Surrogate-model predictions for possibly hypothetical materials.

Compound; Method; Remark; Work of separation [J/m2]
P6/mmm YSi2(11-20) on P-6m2 WN(0001); ML-r²SCAN+rVV10; this method failed a lab check; 4.30